# Values estimated by a neural network (not simulated directly)

ML-r²SCAN with HSE06's shift run on non-crystalline SiScON (35.6 at.% Si, 2.7 at.% Sc, 34.5 at.% O and 27.1 at.% N) (remark: a learned potential made the glass; this method failed a lab check) finished: predicted Tauc gap = 4.71 eV
ML-r²SCAN with HSE06's shift run on amorphous Ca63B26Zr11 oxide (remark: a learned potential made the glass; this method failed a lab check) finished: predicted Tauc gap = 5.48 eV
ML-r²SCAN with HSE06's shift run on non-crystalline Ga–Te–Se (33 at.% Ga, 35 at.% Te and 32 at.% Se) (remark: a learned potential made the glass; this method failed a lab check) finished: predicted Tauc gap = 1.04 eV
ML-r²SCAN with HSE06's shift run on non-crystalline yttrium hafnium silicon oxide (Hf/(Y+Hf+Si) = 0.08, Si/(Y+Hf+Si) = 0.08) (remark: a learned potential made the glass; this method failed a lab check) finished: predicted Tauc gap = 5.41 eV
ML-r²SCAN with HSE06's shift run on non-crystalline hafnium niobium zirconium aluminum oxide (Nb/(Hf+Nb+Zr+Al) = 0.31, Zr/(Hf+Nb+Zr+Al) = 0.19, Al/(Hf+Nb+Zr+Al) = 0.18) (remark: a learned potential made the glass; this method failed a lab check) finished: predicted Tauc gap = 4.40 eV
ML-r²SCAN with HSE06's shift run on non-crystalline LaSiHfON (20.2 at.% La, 18.6 at.% Si, 1.6 at.% Hf, 36.9 at.% O and 22.6 at.% N) (remark: a learned potential made the glass; this method failed a lab check) finished: predicted Tauc gap = 3.98 eV
ML-r²SCAN with HSE06's shift run on amorphous As38Ag5S57 (remark: a learned potential made the glass; this method failed a lab check) finished: predicted Tauc gap = 1.80 eV
ML-r²SCAN with HSE06's shift run on non-crystalline Ge–Te–S (28 at.% Ge, 15 at.% Te and 57 at.% S) (remark: a learned potential made the glass; this method failed a lab check) finished: predicted Tauc gap = 1.61 eV
ML-r²SCAN with HSE06's shift run on non-crystalline ZrHfAlSiON (28.9 at.% Zr, 5.1 at.% Hf, 3.9 at.% Al, 1.2 at.% Si, 30.5 at.% O and 30.5 at.% N) (remark: a learned potential made the glass; this method failed a lab check) finished: predicted Tauc gap = 3.11 eV
ML-r²SCAN with HSE06's shift run on non-crystalline Ta–Al–Se (47 at.% Ta, 22 at.% Al and 31 at.% Se) (remark: a learned potential made the glass; this method failed a lab check) finished: predicted Tauc gap = 2.43 eV
ML-r²SCAN with HSE06's shift run on non-crystalline HfSeS (atomic ratio Hf:Se:S = 20:20:60) (remark: a learned potential made the glass; this method failed a lab check) finished: predicted Tauc gap = 2.03 eV
ML-r²SCAN with HSE06's shift run on non-crystalline Ge–Se–S (24 at.% Ge, 66 at.% Se and 10 at.% S) (remark: a learned potential made the glass; this method failed a lab check) finished: predicted Tauc gap = 1.82 eV